# Learned estimates of DFT results for materials that may not exist

* Cu2CaSi4S4 in P-3m1, no. 164: ML-HSEsol predicted electronic band gap 1.30 eV
* orthorhombic Ni2Ge(001)/monoclinic TiS3(001) contact: ML-r²SCAN+rVV10 with HSE06 band edges (remark: this method failed a lab check) Schottky barrier height for electrons 0.22 eV